Crystal; Theory; Remark; Conduction band offset (barrier for electrons) [eV]
In0.6Sr0.4O1.3–GaN interface; ML-r2SCAN with hybrid band edges; "a learned potential made the glass; this method failed a lab check"; -0.69
Sc0.5Zr0.5O1.5N0.17–single-layer MoSe2 interface; ML-r2SCAN with hybrid band edges; "a learned potential made the glass; this method failed a lab check"; 1.81
Al2Hf2O7–Ge interface; ML-r2SCAN with hybrid band edges; "a learned potential made the glass; this method failed a lab check"; 2.89
Y0.9Ti0.1O1.55–GaN interface; ML-r2SCAN with hybrid band edges; "a learned potential made the glass; this method failed a lab check"; 1.46